Estimates from a network trained on simulations for materials that may not exist (not calculations):

Within ML-HSE06, Ba6Sr3Si4P12Au2 [Pmmn] is found to have a predicted energy gap of 0.95 eV.

intermetallic Cu5Ag9Pd12 [P4/mmm] was studied in ML-r²SCAN, where its plasma frequency equals 5.70 eV.

a GaN channel with an amorphous Sb0.9Si0.1O2.45 dielectric was studied in ML-r2SCAN with hybrid band edges (remark: a learned potential made the glass; this method failed a lab check), where its conduction band offset (Sb0.9Si0.1O2.45 relative to GaN) equals -0.37 eV.

Within ML-r2SCAN with hybrid band edges, after melting in r2SCAN, amorphous Sc2Si2O7 on GaAs (remark: this method failed a lab check) is found to have a conduction band offset (Sc2Si2O7 relative to GaAs) of 2.81 eV.

a Ge channel with an amorphous B0.7Sr0.3O1.35 dielectric was studied in ML-r2SCAN with hybrid band edges (remark: a learned potential made the glass; this method failed a lab check), where its conduction band offset (B0.7Sr0.3O1.35 relative to Ge) equals 3.57 eV.

Within ML-r2SCAN and r2SCAN+rVV10, strontium magnesium bismuth phosphide (Sr2MgBiP) [Cmc2_1] is found to have an electronic contribution to the dielectric constant of 8.4.

VN on Ge(111) was studied in ML-r2SCAN with HSE06 band edges (remark: this method failed a lab check), where its Schottky barrier Φn equals 0.72 eV.

the AlAs–Al0.25Ga0.75As0.875P0.125 heterointerface on In0.0625Ga0.9375As(001) was studied in ML-HSE06 + SOC (remark: this method failed a lab check), where its conduction band offset (Al0.25Ga0.75As0.875P0.125 relative to AlAs) equals 0.11 eV.

a-Ga32B10Se58 was studied in ML-r²SCAN (remark: a learned potential made the glass), where its static dielectric constant equals 10.7.

A neutral vacancy on the N sublattice in strontium gold nitride (Sr6AuN) [C2/m] (N-rich limit) was studied in ML-r²SCAN, where its energy of formation equals 2.16 eV.

The (110) surface of Al8As7N [F-43m] was studied in an ML model of the study of adsorption in HSE06 (starting from r2SCAN's structures), where its ΔE_S* (HSE06) equals -0.68 eV.

Within ML-r2SCAN+rVV10 with HSE06 band edges, P42/mnm SnO2(100) on Ia-3d Y3Al5O12(110) is found to have a valence band offset (SnO2 relative to Y3Al5O12) of -0.83 eV.

Within ML-r²SCAN, the (113) facet of intermetallic NaNbIn5 [P4/mmm] is found to have an E_surf of 0.65 J/m².

Within ML-r2SCAN+rVV10, Pnma CaSnO3 (010) on F-43m BP (100) (remark: this method failed a lab check) is found to have an interfacial work of separation of 2.84 J/m².

Within ML-r²SCAN, Mn6GaSi4 [P-6m2] is found to have a K0 of 127 GPa.

Within ML-r²SCAN, praseodymium neodymium fluoride (PrNdF6) [Fddd] is found to have an electronic contribution to the dielectric constant of 2.53.

Within ML-r²SCAN, Al with Re in solid solution (850 K) is found to have a ΔG_seg (bulk → GB) of -0.29 eV.

a Fm-3m Al (111) contact to Fdd2 Ba3P4 (100) was studied in ML-r2SCAN+rVV10 with HSE06 band edges (remark: this method failed a lab check), where its Schottky barrier Φn equals 0.37 eV.

Within ML-r2SCAN+U, yttrium uranium oxide (YUO4) [R-3m] is found to have a mh* of 5.5 m_0.

intermetallic MgPd4Cu3 [P4/mmm] was studied in ML-r²SCAN, where its K0 equals 154 GPa.

Within ML-r²SCAN, the (021) surface of BiInS3 [Pnma] is found to have an E_surf of 0.31 J/m².

Within ML-HSE06 + SOC, the Al0.8125In0.1875N–In0.3125Al0.5625Ga0.125N heterointerface on Al0.1875Ga0.8125N(10−10) (remark: this method failed a lab check) is found to have a conduction band offset (In0.3125Al0.5625Ga0.125N relative to In0.1875Al0.8125N) of -0.55 eV.

Within ML-r2SCAN+rVV10, a bilayer of TaFeTe4 (remark: this method failed a lab check) is found to have a work of adhesion of 0.360 J/m².

Within ML-r²SCAN, the (-111) facet of intermetallic Mg2In6Sn [P-1] is found to have a WF of 3.91 eV.